Learned estimates of DFT results for known or invented materials:

We ran ML-r2SCAN on Ti10Ga5Sn7Pt12 [P4/mmm] and found that its bulk modulus is 149 GPa.
We ran ML-r2SCAN with HSE06 band edges on a La atom occupying a Ba lattice site (LaBa) in BaBe<sub>4</sub>MgN<sub>4</sub> [Aem2] (in the growth regime where the defect forms most readily) (remark: further charges may be stable) and found that its defect formation energy at mid-gap is -0.55 eV.
We ran ML-r2SCAN+D3 on amorphous Ge<sub>26</sub>Se<sub>74</sub> (remark: a learned potential made the glass) and found that its estimated band gap E<sub>g</sub> excluding band-tail states is 1.78 eV.
We ran ML-r2SCAN on amorphous Sr<sub>0.51</sub>Ge<sub>0.41</sub>Ti<sub>0.08</sub>O<sub>1.49</sub> (remark: a learned potential made the glass) and found that its E<sub>form</sub> is -2.77 eV/atom.
When the Ga<sub>0.125</sub>In<sub>0.875</sub>As/In<sub>0.5</sub>Al<sub>0.5</sub>As<sub>0.875</sub>Sb<sub>0.125</sub> heterojunction, (001) orientation, at the in-plane lattice constant of InP is calculated with ML-HSE06+SOC (remark: this method failed a lab check), the CBM of In<sub>0.5</sub>Al<sub>0.5</sub>As<sub>0.875</sub>Sb<sub>0.125</sub> relative to In<sub>0.875</sub>Ga<sub>0.125</sub>As is 0.66 eV.
When a neutral Na vacancy (VNa) in CuF<sub>7</sub>Na<sub>2</sub>Sc [C2/c] (μ_Na at the Na-rich limit) is calculated with ML-r2SCAN, the E<sub>f</sub> is 4.70 eV.
We ran ML-r2SCAN+rVV10 with HSE06 band edges on a Cmcm Ca<sub>3</sub>VN<sub>3</sub>(100)/P4/nmm PbClF(001) junction and found that its VBM of Ca<sub>3</sub>VN<sub>3</sub> relative to PbClF is 3.67 eV.
When Sr on Ag's site in Ag10Si4O13 [P-1] is calculated with ML-r2SCAN with HSE06 band edges (remark: further charges may be stable), the (+/0) charge transition level above the VBM is 1.59 eV.